Surrogate-model predictions for real and hypothetical materials (not simulated directly).

Calculations on LiO2 in Pnnm with ML-r2SCAN shifted to the HSE06 gap yield an efficiency of an ideal solar cell 0.5 μm thick by direct absorption of 10.5 %.
With ML-r2SCAN+rVV10 shifted to the HSE06 gap, we obtain for Sr₅TeS₄ in I4/m an efficiency of an ideal solar cell 0.5 μm thick by direct absorption of 1.4 %.
With ML-r2SCAN shifted to the HSE06 gap+SOC, we obtain for LiGaSnTe₄ in I4̄ an efficiency of an ideal solar cell 0.5 μm thick by direct absorption of 17.4 %.
With ML-r2SCAN+rVV10 shifted to the HSE06 gap, we obtain for C₁₀H₆N₂O₄S in P1̄ an efficiency of an ideal solar cell 0.5 μm thick by direct absorption of 7.5 %.
Calculations on YMgV₃I₁₀ in Imm2 with ML-r2SCAN+U+rVV10 shifted to the HSE06 gap yield an efficiency of an ideal solar cell 0.5 μm thick by direct absorption of 2.3 %.
Calculations on TlGaI4 in P21/c with ML-r2SCAN+rVV10 shifted to the HSE06 gap yield an efficiency of an ideal solar cell 0.5 μm thick by direct absorption of 1.0 %.
With ML-r2SCAN+U shifted to the HSE06 gap, we obtain for Cs₂GaTlO₄ in Cmc2₁ an efficiency of an ideal solar cell 0.5 μm thick by direct absorption of 3.4 %.
Calculations on CsTeS₃ in P2₁/c with ML-r2SCAN+rVV10 shifted to the HSE06 gap yield an efficiency of an ideal solar cell 0.5 μm thick by direct absorption of 15.2 %.
With ML-r2SCAN+U+rVV10 shifted to the HSE06 gap, we obtain for LiTlBeBr₆ in P312 an efficiency of an ideal solar cell 0.5 μm thick by direct absorption of 19.3 %.
Calculations on NaCoPH in P6₃mc with ML-r2SCAN shifted to the HSE06 gap yield an efficiency of an ideal solar cell 0.5 μm thick by direct absorption of 13.4 %.
With ML-r2SCAN+rVV10 shifted to the HSE06 gap, we obtain for C13H17BrN4O3 in P-1 an efficiency of an ideal solar cell 0.5 μm thick by direct absorption of 2.4 %.
With ML-r2SCAN+rVV10 shifted to the HSE06 gap, we obtain for La3AgGeSe7 in P63 an efficiency of an ideal solar cell 0.5 μm thick by direct absorption of 9.1 %.
With ML-r2SCAN shifted to the HSE06 gap, we obtain for Sr₂Ca(HSeO₃)₂(SeO₃)₂ in P1̄ an efficiency of an ideal solar cell 0.5 μm thick by direct absorption of 0.0 %.
With ML-r2SCAN shifted to the HSE06 gap, we obtain for Ba₂LaAlO₅ in P2₁ an efficiency of an ideal solar cell 0.5 μm thick by direct absorption of 0.0 %.
With ML-r2SCAN shifted to the HSE06 gap, we obtain for KBa₂Ta₃O₁₀ in P4/mmm an efficiency of an ideal solar cell 0.5 μm thick by direct absorption of 0.0 %.
With ML-r2SCAN shifted to the HSE06 gap, we obtain for Zn₃SrSb₂O₉ in P3̄m1 an efficiency of an ideal solar cell 0.5 μm thick by direct absorption of 1.4 %.
Calculations on SrLaCoO₄ in Aem2 with ML-r2SCAN+U shifted to the HSE06 gap yield an efficiency of an ideal solar cell 0.5 μm thick by direct absorption of 3.5 %.
With ML-r2SCAN shifted to the HSE06 gap, we obtain for K₆NpB₂MoO₁₂ in R3̄ an efficiency of an ideal solar cell 0.5 μm thick by direct absorption of 0.1 %.
Calculations on Be₂TiO₄ in Imma with ML-r2SCAN shifted to the HSE06 gap yield an efficiency of an ideal solar cell 0.5 μm thick by direct absorption of 0.1 %.
With ML-r2SCAN shifted to the HSE06 gap, we obtain for K₃DyTi₂O₇ in P6₃/mcm an efficiency of an ideal solar cell 0.5 μm thick by direct absorption of 0.0 %.
Calculations on Rb(NH₃)₂I in C2/c with ML-r2SCAN+rVV10 shifted to the HSE06 gap yield an efficiency of an ideal solar cell 0.5 μm thick by direct absorption of 0.0 %.
With ML-r2SCAN+rVV10 shifted to the HSE06 gap, we obtain for SnSeO in Pmn21 an efficiency of an ideal solar cell 0.5 μm thick by direct absorption of 16.4 %.
Calculations on NiV₂O₂F₆ in P1 with ML-r2SCAN+U shifted to the HSE06 gap yield an efficiency of an ideal solar cell 0.5 μm thick by direct absorption of 2.8 %.
Calculations on H₂SeS₄ in P2₁2₁2₁ with ML-r2SCAN+rVV10 shifted to the HSE06 gap yield an efficiency of an ideal solar cell 0.5 μm thick by direct absorption of 4.4 %.
With ML-r2SCAN shifted to the HSE06 gap, we obtain for BaTaF₆ in R3̄m an efficiency of an ideal solar cell 0.5 μm thick by direct absorption of 1.9 %.
With ML-r2SCAN shifted to the HSE06 gap+SOC, we obtain for Bi₂ZnS₄ in C2/m an efficiency of an ideal solar cell 0.5 μm thick by direct absorption of 23.7 %.
Calculations on Rb4Bi2CdCl12 in R-3m with ML-r2SCAN+rVV10 shifted to the HSE06 gap yield an efficiency of an ideal solar cell 0.5 μm thick by direct absorption of 0.0 %.
With ML-r2SCAN shifted to the HSE06 gap, we obtain for Fr₂KYbF₆ in P1̄ an efficiency of an ideal solar cell 0.5 μm thick by direct absorption of 0.0 %.
Calculations on La2MnBiO6 in P-1 with ML-r2SCAN+U shifted to the HSE06 gap yield an efficiency of an ideal solar cell 0.5 μm thick by direct absorption of 7.5 %.
With ML-r2SCAN shifted to the HSE06 gap, we obtain for bismuth chromite in R3 an efficiency of an ideal solar cell 0.5 μm thick by direct absorption of 1.1 %.
Calculations on Fe₇P₁₀O₁₈Cl₈ in P1̄ with ML-r2SCAN+U+rVV10 shifted to the HSE06 gap yield an efficiency of an ideal solar cell 0.5 μm thick by direct absorption of 0.3 %.
With ML-r2SCAN+rVV10 shifted to the HSE06 gap, we obtain for GaBr₂F in Pnna an efficiency of an ideal solar cell 0.5 μm thick by direct absorption of 0.0 %.